Estimated by a model fitted to DFT

Fm-3m Co(110) on I4/mmm RbAgO(101) | surrogate r2SCAN+rVV10 (remark: this method failed a lab check: work of separation) | interfacial work of separation: 1.27 J m⁻²
tetragonal Pd4Se(110)/rhombohedral Bi4Se3(0001) stack | surrogate r2SCAN+rVV10 | interfacial work of separation: 2 J m⁻²
tetragonal Nb5Si3(101)/body-centered cubic Na(110) stack | surrogate r2SCAN+rVV10 | interfacial work of separation: 1.28 J m⁻²
P3121 BeF2(10-10) on Fmmm Cs2P3(001) | surrogate r2SCAN+rVV10 | interfacial work of separation: 0.58 J m⁻²
fluorite-type PtIn2(110)/orthorhombic TiGe2(010) stack | surrogate r2SCAN+rVV10 | interfacial work of separation: 1.84 J m⁻²
fcc Cu(100)/cubic Sc3InN(100) stack | surrogate r2SCAN+rVV10 | interfacial work of separation: 2.66 J m⁻²
full-Heusler Co2FeGa(100)/orthorhombic CdP2(100) stack | surrogate r2SCAN+rVV10 (remark: this method failed a lab check: work of separation) | interfacial work of separation: 1.81 J m⁻²
Pa-3 PdSb2(100) on C2/m CuAl(001) | surrogate r2SCAN+rVV10 | interfacial work of separation: 1.74 J m⁻²